Surrogate-model predictions

| Formula | Space group | Case | Functional | Result |
|---|---|---|---|---|
| β-Si3N4 | - | S_N-H_i complex | ML-estimated HSE06 | complex binding energy with E_F at the valence band's top -0.6 eV |
| alpha-Ge | - | La_Ge substitutional defect next to one Si atom in place of a host Ge atom | ML-estimated HSE06 | pair binding energy for a Fermi level at mid-gap 0.06 eV |
| polar orthorhombic HfO2 | - | nearest-neighbor pair of Te substituting for O and Fe replacing a Hf atom | estimated HSE06 | complex binding energy for total charge +1 1.69 eV |
| CuAu-I ordered InGaAs2 | P-4m2 | interstitial N atom and a single Si atom replacing In side by side, an ordered alloy | surrogate HSE06 | neutral complex dissociation energy 1.17 eV |
| monoclinic ZrO2 | - | nearest-neighbor pair of a Ti atom occupying a Zr site and P in place of one Zr atom | ML-predicted HSE06 | reaction energy gain for P_Zr(+2) + Ti_Zr(+1) → P_Zr–Ti_Zr(+3) 0.26 eV |
| α-Al2O3 | - | Mo-on-Al substitution paired with Ca at a site normally held by Al at nearest-neighbour distance | ML-estimated HSE06 | pair binding energy at total charge 0 0.62 eV |
| 4H-SiC | - | Bi on C's site next to Si on C's site | ML-predicted HSE06 | binding energy (positive if they attract) (between neutral defects) 0.1 eV |
| cubic Y2O3 | Ia-3 | nearest-neighbour configuration of a single H interstitial and substitutional In on the Y site | ML-predicted HSE06 | equilibrium binding energy at mid-gap 0.2 eV |